None of the values below was calculated or measured; each is a machine-learned estimate of what the named method would yield. Some random noise has been added.

With ML-r²SCAN, the interfacial work of separation for the Ag(111)/YB6(111) interface after the addition of an amount of chlorine equivalent to 0.54 ML (remark: not checked against measurements) is 0.2 J m-2.
Turning to CuPd(110) on WO2(100) with chlorine at 2.7 atoms per nm² between them (remark: this method has passed no lab check, and failed one on pairs that react), the ML-r2SCAN+rVV10 relaxed adhesion energy (work per area to split the interface, minimized over which surface keeps the impurity) amounts to 0.7 J m-2.
Evaluating the relaxed separation work for ε-TaN-type TaN(11-20) coated with Al(111), with 13.8 atoms of oxygen per square nanometre at the boundary (remark: this method has passed no lab check, and failed one on pairs that react) with ML-r2SCAN+rVV10 gives about 1.8 J m-2.
In this work, the work of separation (relaxed separated slabs minus the joined interface, per unit area, with the impurity on its preferred side) for the Rh(111)/MoN(10-11) junction incorporating 8.5 atoms/nm² of sulfur (remark: this method has passed no lab check, and failed one on pairs that react) at the ML-r2SCAN+rVV10 level is 2.4 J m-2.
Note that the ML-r2SCAN+rVV10 relaxed separation work for the CoAl(110)/MoB2(10-14) stack with chlorine at a dose of 1.0e15 cm^-2 between the layers (remark: this method has passed no lab check, and failed one on pairs that react) is about 1.0 J m-2.
Based on ML-r²SCAN, the relaxed interfacial work of separation for W(110) in contact with NaF(001) across an interface containing 9.6e14 fluorine atoms per square centimetre (remark: not checked against measurements) is estimated at 0.1 J m-2.
